A (20-1) slab of NbZn12Fe5Pd21 in C2/m was studied in ML-DFT-r2SCAN, where its surface energy σ equals 1.6 J/m^2.
Within ML-RPBE, a (10-10) slab of Na3Ga8Si4Rh18 in P-3m1 is found to have a H adsorption energy (RPBE) of -0.6 eV.
Within ML-DFT-HSE06, K2CaGe2O5(CO3) in P6_322 is found to have an estimated band gap of 5.3 eV.
Within ML-r²SCANh, Au(IO2)(IO3)4 in Immm (remark: without LO-TO splitting) is found to have an ω_max(Γ) of 888 cm⁻¹.
Within ML-r²SCAN with HSE06 band edges, the WNi4/6H-SiC (0001) metal-semiconductor junction (remark: this method failed a lab check) is found to have an n-type barrier height of 1.3 eV.
C12OCl10 in P-1 was studied in ML-r²SCAN+rVV10, where its average electron effective mass equals 4 m_e.
The (110) surface of CaNiAs in I41md was studied in ML-DFT-r2SCAN, where its work function φ equals 3.6 eV.
Within ML-DFT-r2SCAN, the Nb2Se/4H-SiC (000-1) metal-semiconductor junction is found to have an interface energy of 1.5 J/m^2.
the KNbO3/PbHfO3 interface, (001) orientation, at the in-plane lattice constant of GdScO3 was studied in an ML model of a dielectric-dependent hybrid with spin–orbit coupling (remark: this method failed a lab check), where its CBO (PbHfO3 relative to KNbO3) equals 1.0 eV.
diyttrium dioxide sulfide in P-3m1 was studied in ML-DFT-r2SCAN, where its static k value equals 13.
Within ML-DFT-HSE06, CaZrSc3H3S6 in P6_3 is found to have an estimated band gap of 2.4 eV.
Within ML-DFT-HSE06, InGaSe3 in P3m1 is found to have a high-frequency dielectric constant of 7.3.
Within ML-DFT-HSE06, a (201) slab of Bi4GeSe7 in Cm (from the bulk band edges) is found to have an ionization potential of 5.3 eV.
glassy In–As–Sb (28 at.% In, 21 at.% As and 51 at.% Sb) was studied in ML-r²SCAN with HSE06's shift (remark: a learned potential made the glass; this method failed a lab check), where its estimated band gap energy by the Tauc method equals 0.3 eV.
Within ML-DFT-r2SCAN, amorphous Ga76Sr24 oxide (remark: a learned potential made the glass) is found to have a ΔEf of -2.4 eV/atom.
FeAuO2 in P6_3/mmc was studied in ML-r²SCAN+U (remark: without LO-TO splitting), where its ω_max(Γ) equals 673 cm⁻¹.
the Ti3Ga/InAs (100) metal-semiconductor junction was studied in ML-r²SCAN with HSE06 band edges (remark: this method failed a lab check), where its n-type barrier height equals -0.4 eV.
the InxGa1−xSb (x = 0.1875)/InP interface, (001) orientation, at the in-plane lattice constant of In0.375Ga0.625As was studied in ML-HSE06 with spin–orbit coupling (remark: this method failed a lab check), where its VBO (In0.1875Ga0.8125Sb relative to InP) equals 1.4 eV.
a film of CuZn (110) on C-terminated W2C (110) (ζ-Fe2N structure) was studied in ML-r²SCAN+rVV10 (remark: this method failed a lab check), where its work of separation equals 2.5 J/m^2.
the YPt2/c-BN (001) metal-semiconductor junction was studied in ML-DFT-r2SCAN, where its interface energy equals 3.3 J/m^2.
Within ML-r²SCAN+rVV10, monolayer WSi2N4 on HfN(100) is found to have an unrelaxed work of adhesion of 0.7 J/m^2.
Within ML-r²SCAN+rVV10, Cu2CdGeSe2Te2 in C2 is found to have a shear modulus of 23 GPa.
Within ML-DFT-r2SCAN, the (001) surface of Tb5Ga2Bi2 in Cmce is found to have a work function φ of 3.2 eV.
Within ML-GW (G0W0 from r²SCAN), BaSrMg4N4 in R3m is found to have an estimated band gap of 2.4 eV.
the a-SiO2/a-HfO2 heterostructure with a ternary oxide interlayer of 75 cation% Na and 25 cation% W was studied in ML-DFT-r2SCAN (remark: a learned potential made the glass; this method failed a lab check; the HfO2 is largely crystalline), where its Vt shift equals -1.35 V.
Within ML-r²SCAN+rVV10, HfMn2Te4 in C2/m is found to have a bare plasma frequency ωpl of 0.8 eV.
Within ML-DFT-r2SCAN, LiNb6Mo3 in P2_1/m is found to have an estimated band gap of 0.0 eV.
glassy AlTaOx (Al:Ta = 86:14) was studied in ML-r²SCAN+rVV10 (remark: a learned potential made the glass), where its energy of formation equals -3.2 eV/atom.
Within ML-DFT-r2SCAN, TmAgSe2 in P-42_1m is found to have a bulk elastic modulus of 62 GPa.
Lu2Ru3Si5 in R-3m was studied in ML-DFT-r2SCAN, where its estimated band gap equals 0.0 eV.
glassy Al0.71Mg0.14La0.1Nb0.05Ox was studied in ML-r²SCAN+rVV10 (remark: a learned potential made the glass), where its modulus of elasticity equals 130 GPa.
Within ML-DFT-r2SCAN, a (304) slab of Ta2NbRh3 in Pmma is found to have a surface energy σ of 2.5 J/m^2.